Panel (b): Cl2 H1 K1 (I4/mcm), room-temperature ML-estimated lattice constant a 8.33 Å.